Values estimated by a neural network for known or invented materials (not simulated directly)

ML-r²SCAN+rVV10 gives a cubic BaTe(100)/antifluorite Ir2P(110) stack (remark: this method failed a lab check) a work of separation of 1.3 J/m^2.
ML-r²SCAN+rVV10 gives a cubic Xe(110)/Ce(110) [Fd-3m] stack, lattice match 2 (remark: this method failed a lab check) a work of separation of 0.2 J/m^2.
ML-r²SCAN+rVV10 predicts that a rutile-type IrO2(100)/anosovite-type Ta3N5(110) stack (remark: this method failed a lab check) has a work of separation of 2.2 J/m^2.
ML-r²SCAN+rVV10 gives a C49 HfGe2(010)/tetragonal AgAuF4(110) stack (remark: this method failed a lab check) a work of separation of 4.1 J/m^2.
ML-r²SCAN+rVV10 gives P-3m1 Ta2C(0001) on C2/m TaAs2(001) (remark: this method failed a lab check) a work of separation of 4.6 J/m^2.
ML-r²SCAN+rVV10 predicts that P21/m V2O5(001) on F-43m ZnS(110) (remark: this method failed a lab check) has a work of separation of 0.3 J/m^2.
ML-r²SCAN+rVV10 gives a tetragonal CdZnTe2(100) [zincblende (110)]/B1 NdS(100) stack (remark: this method failed a lab check) a work of separation of 0.9 J/m^2.
ML-r²SCAN+rVV10 predicts that P42/mnm CoGa3(001) on Fm-3m Fe3Al(100) (remark: this method failed a lab check) has a work of separation of 4.0 J/m^2.
ML-r²SCAN+rVV10 predicts that a hexagonal Na3Sb(10-10)/hexagonal PrBr3(11-20) stack (remark: this method failed a lab check) has a work of separation of 0.2 J/m^2.
ML-r²SCAN+rVV10 gives a tetragonal MoSi2(001)/tetragonal NiSi3P4(102) stack (remark: this method failed a lab check) a work of separation of 2.0 J/m^2.
ML-r²SCAN+rVV10 predicts that P-3m1 CaZn2As2(10-11) on 6H SiC(0001)B (remark: this method failed a lab check) has a work of separation of 1.9 J/m^2.
ML-r²SCAN+rVV10 gives P63/mmc Hf(10-10) on I4/m Hf5Te4(110) (remark: this method failed a lab check) a work of separation of 2.2 J/m^2.
ML-r²SCAN+rVV10 gives F-43m GaSb(100) on P4/nmm PrSF(001) (remark: this method failed a lab check) a work of separation of 0.6 J/m^2.
ML-r²SCAN+rVV10 predicts that a trigonal BaZnO2(01-12)/cubic InP(100) stack (remark: this method failed a lab check) has a work of separation of 1.5 J/m^2.
ML-r²SCAN+rVV10 predicts that a full-Heusler Co2FeGa(111)/rhombohedral BaTiO3(11-20) stack (remark: this method failed a lab check) has a work of separation of 1.6 J/m^2.
ML-r²SCAN+rVV10 gives I4/mmm In(110) on Fm-3m NdTe(100) (remark: this method failed a lab check) a work of separation of 1.0 J/m^2.